Values estimated by a neural network for possibly hypothetical materials (not calculations):

Within ML-r2SCAN meta-GGA, Sc$_3$ZrN$_4$ (space group P2/c) is found to have a phonon-limited resistivity at 300 K of 12.3 μΩ cm.

glassy Ge–As–Te–S (21 at.% Ge, 29 at.% As, 27 at.% Te and 23 at.% S) was studied in ML-HSE06 hybrid DFT (remark: a learned potential made the glass), where its estimated gap without tail states equals 1.69 eV.

Within ML-r²SCAN+rVV10, glassy As–Se–S (44 at.% As, 45 at.% Se and 11 at.% S) (remark: a learned potential made the glass) is found to have a density of 4.21 g/cm³.

Within ML-r2SCAN meta-GGA, Ca$_2$TeIrPd$_2$O$_{12}$ (space group P312) is found to have a hole mass of 7.2 m_e.

Within ML-r2SCAN meta-GGA, amorphous SiO$_2$/HfO$_2$ with a dipole layer of Tl oxide (3.6×10¹⁴ cations/cm²) (remark: a learned potential made the glass; this method failed a lab check; the HfO2 is largely crystalline) is found to have a threshold shift of -1.157 V.

Within ML-r²SCAN+rVV10, neutral $\mathrm{V_{N}}$ in Sr$_3$Ga$_2$N$_4$ (space group P$\bar{1}$) (N-rich) is found to have a formation energy of 2.66 eV.

RaWO$_4$ (space group I4$_1$/a) was studied in ML-r²SCANh, where its electronic permittivity equals 3.08.

rubidium lead bromide (RbPbBr$_3$) (space group Cmcm) was studied in ML-HSEsol, where its static dielectric constant equals 15.3.

Within ML-r2SCAN meta-GGA, amorphous La93Nb7 oxide (remark: a learned potential made the glass) is found to have a static dielectric constant of 26.8.

Within ML-HSE06 hybrid DFT, Se on P's site in SrCaP2 (space group P-62m) (remark: further charges may be stable) is found to have a transition level above valence band (+1/0) of 0.21 eV.

Within ML-r²SCAN+rVV10, Na$_2$HPO$_3$·5H$_2$O (space group Pmn2$_1$) is found to have an electron effective mass of 0.55 electron masses.

LaBeTe3 (space group R3c) was studied in ML-r²SCAN+U, where its estimated band gap equals 0.00 eV.

Within ML-r2SCAN meta-GGA, a LaIr$_2$ contact to diamond (110) is found to have an interface energy of 4.44 J/m².

Within ML-r²SCAN+rVV10, Bi2CdI2 (space group R-3m) is found to have a hole mass of 0.46 m_e.

CaCoAlO$_4$ (space group Pnma) (at 300 K) was studied in ML-r2SCAN meta-GGA, where its isotopically pure lattice thermal conductivity equals 20.0 W/(m K).

Ba$_2$PdO$_2$Cl$_2$ (space group I4/mmm) was studied in ML-GGA-PBEsol, where its estimated band gap equals 0.00 eV.

Within ML-r²SCAN+U, a neutral O vacancy in TlSi4O10 (space group C2/m) (O-rich) is found to have a formation energy of 0.79 eV.

Within ML-r²SCAN+rVV10 with HSE06 band edges, Ta$_2$B (001)/YAlO$_3$ (001) (remark: this method failed a lab check) is found to have an electron barrier of 2.86 eV.

the interface of AlAs$_{0.125}$Sb$_{0.875}$ with In$_{0.375}$Ga$_{0.625}$Sb, coherently strained to (110)-oriented In$_{0.25}$Al$_{0.75}$Sb was studied in ML-HSE06+SOC (remark: this method failed a lab check), where its hole barrier from the first layer into the second equals -0.45 eV.

Within ML-HSE06 hybrid DFT, ScGa$_2$O$_2$(AsO$_4$) (space group C2/c) is found to have an estimated band gap of 4.75 eV.

a film of SrCaSi (100) on tetragonal HfO$_2$ (001) was studied in ML-r²SCAN+rVV10 with HSE06 band edges, where its valence offset (film less substrate) equals 5.11 eV.

ScGa$_4$Al$_4$ (space group I4/mmm) was studied in ML-r2SCAN meta-GGA, where its shear modulus equals 26.3 GPa.

glassy Sn$_{0.6}$Ca$_{0.2}$In$_{0.11}$Zn$_{0.09}$O$_x$ was studied in ML-r²SCAN+rVV10 (remark: a learned potential made the glass), where its formation energy equals -1.98 eV/atom.

SrZn$_3$Bi$_2$Te$_4$O$_{15}$ (space group P2$_1$) was studied in ML-r²SCAN, quasi-harmonic to first order, where its mean linear thermal expansion at 300 K by r2SCAN equals 10.3 10⁻⁶/K.